Estimates, from a fitted model

# ML-estimated bandgap [eV]; ML-estimated bulk modulus [GPa]
K5Si7Sb3O24, 5.30, 75
Si0.61Sn0.39S, 1.66, 34.6
NaGd0.85Y0.15S2 (sodium gadolinium yttrium sulfide), 3.64, 46.4
LaDyS3, 2.22, 78
Bi3BWO9, 2.97, 72
Hg3PS3Sb0.9Sc0.1 (space group P21/c), 1.66, 28.4
K2PdBr1.28Cl2.72, 1.73, 14.3
Tl0.95Ag0.05GaTe2, 0.95, 22.6
Cu3NbS0.79Se3.21, 2.18, 40.3
Sr2Ni0.19Zn0.81TeO6, 4.07, 139
Na2PdSe2, 1.25, 34.4
NdTl2P2S7, 2.60, 27.8
CsEuTiO4 (cesium europium titanium oxide), 3.48, 72
Dy0.04Mg2.96B50C8, 2.52, 208
Rb2GePbS4 (space group No. 121), 2.42, 22.1
Sr2V3Te4SeO18, 2.31, 51
Al2NiS4, 1.55, 52
Ge0.06Ca0.94Se, 3.59, 53
Hg3As3TeAg2O12, 2.61, 64
NdHSeO5, 4.86, 75
BaIn2ZnS5 (barium indium zinc sulfide) (space group No. 140), 2.82, 44.8
Ho0.1Yb1.9Ir2O7 (holmium ytterbium iridium oxide), 0.59, 211
Ba0.3Sr1.7PdO3 (barium strontium palladium oxide), 1.41, 108
La6Si6Mo2O25, 2.89, 123
La1.23Sr0.77MnO4 (lanthanum strontium manganese oxide), 1.56, 124
TmFeSe3 (thulium iron selenide), 0.56, 56
Sb2Se0.15O2.85, 2.87, 31.2
Zn0.7Hg0.3Te (zinc mercury telluride), 1.15, 46.8
ScZnO3, 4.36, 177
Tl2CdGeTe3.8Se0.2, 0.76, 22.1
PTe, 1.15, 25.8
CsNaGdNbO5, 4.30, 73